BaCoF4 [I4/mcm] was studied in ML-r²SCAN+U, where its electron effective mass m* equals 3.0 m_0.
NaYb(CO3)2 [Pmc2_1] was studied in ML-DFT-r2SCAN, where its electron effective mass m* equals 26.6 m_0.
SnF3 [P-1] was studied in ML-r²SCAN+rVV10, where its electron effective mass m* equals 0.91 m_0.
NaTlCaCl6 [P-31c] was studied in ML-r²SCAN+rVV10, where its electron effective mass m* equals 1.23 m_0.
Within ML-r²SCAN+rVV10, C6H2CaO4S [Pbcm] is found to have an electron effective mass m* of 3.7 m_0.
Within ML-DFT-r2SCAN, TlIr(PO4)2 [C2/m] is found to have an electron effective mass m* of 3.2 m_0.
Within ML-DFT-r2SCAN, Cs19Ti4V2AsO25 [P6_3/m] is found to have an electron effective mass m* of 1.63 m_0.
Within ML-r²SCAN+rVV10, C12H18Br2N2O2 [P-1] is found to have an electron effective mass m* of 5.1 m_0.
C26H26F2O2Hf [C2] was studied in ML-r²SCAN+rVV10, where its electron effective mass m* equals 9.3 m_0.
Within ML-r²SCAN+rVV10, Ge2P2S6 [C2/m] is found to have an electron effective mass m* of 0.49 m_0.
Cs5CdMg4F15 [P6_3/mmc] was studied in ML-r²SCAN+U, where its electron effective mass m* equals 0.58 m_0.
BaTeO3 [P2_1/m] was studied in ML-DFT-r2SCAN, where its electron effective mass m* equals 1.25 m_0.